A fitted model's guesses for known or invented materials (not first-principles results).

| formula | method | remark | electron barrier from the first layer into the second [eV] |
|---|---|---|---|
| Hg0.625Zn0.375S0.8125Te0.1875/AlAs0.25P0.75 on GaAs(001) | ML-HSE06 with spin–orbit coupling | this method failed a lab check | 0.83 |
| junction between AlAsSb (Sb content 12.5%) and AlP, pseudomorphic on Al$_{0.625}$Ga$_{0.375}$P(001) | ML-HSE06 with spin–orbit coupling | this method failed a lab check | -0.02 |
| junction between GeSn (Sn content 12.5%) and SiGe (Ge content 21.875%), pseudomorphic on Ge(110) | ML-HSE06 with spin–orbit coupling | this method failed a lab check | -0.15 |
| junction between Si$_{0.5}$Ge$_{0.4375}$Sn$_{0.0625}$ and SiGe (Ge content 50%), pseudomorphic on Si$_{0.125}$Ge$_{0.875}$(110) | ML-HSE06 with spin–orbit coupling | this method failed a lab check | -0.02 |
| GaSb/In0.625Ga0.375As0.4375P0.5625 on InAs(001) | ML-HSE06 with spin–orbit coupling | this method failed a lab check | -0.62 |
| junction between InGaP (In content 56.25%) and GaPSb (Sb content 50%), pseudomorphic on GaAs(001) | ML-HSE06 with spin–orbit coupling | this method failed a lab check | 0.23 |
| junction between Al$_{0.375}$Ga$_{0.625}$As$_{0.25}$Sb$_{0.75}$ and AlSb, pseudomorphic on AlSb(110) | ML-HSE06 with spin–orbit coupling | this method failed a lab check | 0.64 |
| Al0.8125Ga0.1875As/Zn0.5625Cd0.4375Se0.75Te0.25 on InAs(001) | ML-HSE06 with spin–orbit coupling | this method failed a lab check | -0.32 |
| junction between In$_{0.625}$Al$_{0.1875}$Ga$_{0.1875}$As and In$_{0.125}$Al$_{0.875}$As$_{0.4375}$Sb$_{0.5625}$, pseudomorphic on InAs(001) | ML-HSE06 with spin–orbit coupling | this method failed a lab check | 0.95 |
| In0.125Al0.625Ga0.25As0.3125Sb0.6875/Al0.125Ga0.875Sb on GaAs0.125Sb0.875(001) | ML-HSE06 with spin–orbit coupling | this method failed a lab check | -0.16 |
| junction between MgS and AlP, pseudomorphic on Si(001) | ML-HSE06 with spin–orbit coupling | this method failed a lab check | -0.52 |
| junction between Al$_{0.375}$Ga$_{0.625}$As$_{0.8125}$Sb$_{0.1875}$ and In$_{0.1875}$Al$_{0.0625}$Ga$_{0.75}$P, pseudomorphic on InP(001) | ML-HSE06 with spin–orbit coupling | this method failed a lab check | -0.08 |
| In0.0625Ga0.9375Sb/In0.3125Ga0.6875P on GaSb(001) | ML-HSE06 with spin–orbit coupling | this method failed a lab check | -0.37 |
| junction between InGaP (In content 6.25%) and MgS, pseudomorphic on GaAs(001) | ML-HSE06 with spin–orbit coupling | this method failed a lab check | 0.45 |
| junction between In$_{0.1875}$Al$_{0.125}$Ga$_{0.6875}$As$_{0.5}$P$_{0.5}$ and In$_{0.375}$Al$_{0.0625}$Ga$_{0.5625}$As$_{0.125}$P$_{0.875}$, pseudomorphic on In$_{0.018}$Ga$_{0.982}$As(110) | ML-HSE06 with spin–orbit coupling | this method failed a lab check | 0.02 |
| junction between GaAsSb (Sb content 81.25%) and InAlAs (In content 68.75%), pseudomorphic on InAs(001) | ML-HSE06 with spin–orbit coupling | this method failed a lab check | -0.28 |
| Ge/Hg0.3125Zn0.6875S0.0625Se0.9375 on Si0.25Ge0.75(001) | ML-HSE06 with spin–orbit coupling | this method failed a lab check | -0.48 |
| junction between InGaAs (In content 87.5%) and ZnCdSe (Zn content 68.75%), pseudomorphic on GaAs$_{0.25}$Sb$_{0.75}$(110) | ML-HSE06 with spin–orbit coupling | this method failed a lab check | 0.37 |
| junction between InGaAs (In content 87.5%) and In$_{0.375}$Al$_{0.625}$As$_{0.5}$Sb$_{0.5}$, pseudomorphic on InP(001) | ML-HSE06 with spin–orbit coupling | this method failed a lab check | 1.10 |
| GaSb/In0.25Al0.75As0.1875Sb0.8125 on In0.1875Ga0.8125Sb(001) | ML-HSE06 with spin–orbit coupling | this method failed a lab check | 0.52 |
| junction between InAsP (P content 87.5%) and HgCdSe (Hg content 50%), pseudomorphic on InP(110) | ML-HSE06 with spin–orbit coupling | this method failed a lab check | -0.69 |
| junction between ZnMgTe (Zn content 31.25%) and In$_{0.8125}$Ga$_{0.1875}$As$_{0.8125}$Sb$_{0.1875}$, pseudomorphic on GaSb(110) | ML-HSE06 with spin–orbit coupling | this method failed a lab check | -1.58 |
| junction between InGaAs (In content 93.75%) and AlGaP (Al content 25%), pseudomorphic on GaAs(001) | ML-HSE06 with spin–orbit coupling | this method failed a lab check | 0.62 |
| junction between AlAs and Al$_{0.5}$Ga$_{0.5}$As$_{0.6875}$Sb$_{0.3125}$, pseudomorphic on InP(001) | ML-HSE06 with spin–orbit coupling | this method failed a lab check | 0.25 |
| junction between SiGe (Ge content 25%) and SiSn (Sn content 12.5%), pseudomorphic on Si$_{0.75}$Ge$_{0.25}$(001) | ML-HSE06 with spin–orbit coupling | this method failed a lab check | -0.07 |
| junction between In$_{0.25}$Al$_{0.5625}$Ga$_{0.1875}$As and AlP, pseudomorphic on InAs(001) | ML-HSE06 with spin–orbit coupling | this method failed a lab check | -0.24 |
| junction between Hg$_{0.375}$Mg$_{0.625}$Se$_{0.0625}$Te$_{0.9375}$ and InAsSb (Sb content 12.5%), pseudomorphic on InSb(110) | ML-HSE06 with spin–orbit coupling | this method failed a lab check | -1.30 |
| junction between In$_{0.1875}$Al$_{0.125}$Ga$_{0.6875}$As$_{0.875}$Sb$_{0.125}$ and AlGaAs (Al content 87.5%), pseudomorphic on InP(001) | ML-HSE06 with spin–orbit coupling | this method failed a lab check | 0.40 |
| junction between InGaSb (In content 56.25%) and InP, pseudomorphic on AlP(001) | ML-HSE06 with spin–orbit coupling | this method failed a lab check | 0.19 |
| junction between SiGe (Ge content 96.875%) and AlPSb (Sb content 43.75%), pseudomorphic on InP(001) | ML-HSE06 with spin–orbit coupling | this method failed a lab check | 0.25 |
| In0.8125Ga0.1875As/CdS0.625Te0.375 on InAs(001) | ML-HSE06 with spin–orbit coupling | this method failed a lab check | 0.49 |
| junction between InGaAs (In content 31.25%) and Zn$_{0.6875}$Cd$_{0.3125}$S$_{0.4375}$Se$_{0.5625}$, pseudomorphic on InP(001) | ML-HSE06 with spin–orbit coupling | this method failed a lab check | 0.38 |